| compound | symmetry | functional | electronic permittivity |
|---|---|---|---|
| Cu6GeWS8 | F-43m, #216 | ML-HSE06 hybrid DFT | 6.23 |